Estimates from a network trained on simulations for known or invented materials (not calculations)

At the ML-DFT-r2SCAN level, Zr2Si3PPt8 [P42/mnm] shows an elastic constant (C66) of 96.8 GPa.